Estimated by a model fitted to DFT

{"formula": "Pm-3m SrZrO3(110) on Imma NiFe2O4(100) [spinel (110)]", "xc": "surrogate r²SCAN+rVV10", "work of separation W_sep [J/m2]": 3.18}
{"formula": "ferroelectric orthorhombic HfO2(100) on top of CaSb2O6(10-12)", "xc": "surrogate r²SCAN+rVV10", "work of separation W_sep [J/m2]": 2.38}
{"formula": "YGa2(0001) on top of InN(0001)A", "xc": "surrogate r²SCAN+rVV10", "remark": "this method failed a lab check: work of separation", "work of separation W_sep [J/m2]": 3.18}
{"formula": "Ir(110) on top of PtIn2(110)", "xc": "surrogate r²SCAN+rVV10", "work of separation W_sep [J/m2]": 3.62}
{"formula": "Ti3O(0001) on top of BaMg2P2(0001)", "xc": "surrogate r²SCAN+rVV10", "remark": "this method failed a lab check: work of separation", "work of separation W_sep [J/m2]": 1.89}
{"formula": "Bi12GeO20(110) on top of YAlO3(100)", "xc": "surrogate r²SCAN+rVV10", "work of separation W_sep [J/m2]": 1.38}
{"formula": "YPt2(100) on top of tetragonal YSi2(001)", "xc": "surrogate r²SCAN+rVV10", "work of separation W_sep [J/m2]": 3.5}
{"formula": "Ca(111) on SrO(110) (rock salt structure)", "xc": "surrogate r²SCAN+rVV10", "remark": "this method failed a lab check: a work of adhesion's change between two substrates", "work of separation W_sep [J/m2]": 1.2}
{"formula": "tetragonal MoO2(101) on top of BaAg5(11-21)", "xc": "surrogate r²SCAN+rVV10", "work of separation W_sep [J/m2]": 1.47}
{"formula": "Zr3O(10-11) on top of CdP2(100)", "xc": "surrogate r²SCAN+rVV10", "remark": "this method failed a lab check: work of separation", "work of separation W_sep [J/m2]": 2.24}
{"formula": "interface between Pt(111) and KCl(001)", "xc": "surrogate r²SCAN+rVV10", "remark": "this method failed a lab check: a work of adhesion's change between two substrates", "work of separation W_sep [J/m2]": 0.52}
{"formula": "NbB2(11-20) on top of TaB(010)", "xc": "surrogate r²SCAN+rVV10", "work of separation W_sep [J/m2]": 5.28}